Surrogate-model predictions

orthorhombic Ni3B(001) on CsCl-type TmTl(100) | ML-predicted r2SCAN+rVV10 | ideal work of separation (W_sep) 4 J/m2
tetragonal CoPt(001) on tetragonal Ba2Nb5O9(001) | ML-predicted r2SCAN+rVV10 | ideal work of separation (W_sep) 2 J/m2
interface between Zr(0001) and rutile-type SnO2(110) | ML-predicted r2SCAN+rVV10 (remark: this method failed a lab check: a work of adhesion's change between two substrates) | separation work 4.6 J/m2
Pm-3m CoGa(110) on R-3m LiPb(11-20) | ML-predicted r2SCAN+rVV10 | ideal work of separation (W_sep) 1.6 J/m2
interface between Au(111) and β-NaFeO2-type LiGaO2(010) | ML-predicted r2SCAN+rVV10 (remark: this method failed a lab check: a work of adhesion's change between two substrates) | separation work 0.9 J/m2
orthorhombic SrSn(010) on rhombohedral CrCl3(0001) | ML-predicted r2SCAN+rVV10 (remark: this method failed a lab check: work of separation) | ideal work of separation (W_sep) 0.4 J/m2
face-centered cubic Ag(111) on tetragonal Ta5Si3(101) | ML-predicted r2SCAN+rVV10 | ideal work of separation (W_sep) 2.6 J/m2
interface between Fe(110) and MnP-type PtSi(111) | ML-predicted r2SCAN+rVV10 (remark: this method has passed no lab check, and failed one on pairs that react) | separation work 3.5 J/m2
orthorhombic PtGe(001) on rhombohedral Ni3Se2(10-11) | ML-predicted r2SCAN+rVV10 | ideal work of separation (W_sep) 1.3 J/m2
Fm-3m TaC(100) on Cmcm Pd3S(110) | ML-predicted r2SCAN+rVV10 | ideal work of separation (W_sep) 2.2 J/m2
rhombohedral PdCoO2(01-12) on ZrSi2-type HfGe2(021) | ML-predicted r2SCAN+rVV10 | ideal work of separation (W_sep) 1.8 J/m2
interface between Sb(0001) and B-terminated aluminium diboride-type NbB2(0001) | ML-predicted r2SCAN+rVV10 (remark: this method has passed no lab check, and failed one on pairs that react) | separation work 0.9 J/m2
trigonal ZrTe2(0001) on cubic Si(111) | ML-predicted r2SCAN+rVV10 (remark: this method failed a lab check: work of separation) | ideal work of separation (W_sep) 1.2 J/m2
orthorhombic Ru2Si(010) on hexagonal MnBi(10-10) | ML-predicted r2SCAN+rVV10 | ideal work of separation (W_sep) 2.2 J/m2
cubic YIr2(100) on orthorhombic perovskite NaMgF3(010) | ML-predicted r2SCAN+rVV10 (remark: this method failed a lab check: work of separation) | ideal work of separation (W_sep) 1.3 J/m2
hexagonal LaZn5(11-21) on CsCl-type HoHg(111) | ML-predicted r2SCAN+rVV10 | ideal work of separation (W_sep) 2.3 J/m2
cubic La(111) on hexagonal AgCoO2(0001) | ML-predicted r2SCAN+rVV10 (remark: this method failed a lab check: work of separation) | ideal work of separation (W_sep) 3.6 J/m2
α-Th(110) on cubic Ir(111) | ML-predicted r2SCAN+rVV10 | ideal work of separation (W_sep) 4.7 J/m2
orthorhombic Cr3C2(001) on monoclinic Pt3Si(11-1) | ML-predicted r2SCAN+rVV10 | ideal work of separation (W_sep) 4.3 J/m2
interface between Al(111) and thortveitite-type Sc2Si2O7(110) | ML-predicted r2SCAN+rVV10 (remark: this method failed a lab check: a work of adhesion's change between two substrates) | separation work 0.7 J/m2
Pm-3m VRh3(111) on P212121 BeO2H2(101) | ML-predicted r2SCAN+rVV10 (remark: this method failed a lab check: work of separation) | ideal work of separation (W_sep) 0.8 J/m2
L21 Co2MnGe(100) on orthorhombic PbCl2(100) | ML-predicted r2SCAN+rVV10 (remark: this method failed a lab check: work of separation) | ideal work of separation (W_sep) 1 J/m2
interface between Pd(001) and FeSi-type RhSi(110) | ML-predicted r2SCAN+rVV10 (remark: this method has passed no lab check, and failed one on pairs that react) | separation work 3.8 J/m2
rhombohedral NiS(10-11) on tetragonal Ca4As2O(001) | ML-predicted r2SCAN+rVV10 (remark: this method failed a lab check: work of separation) | ideal work of separation (W_sep) 1.6 J/m2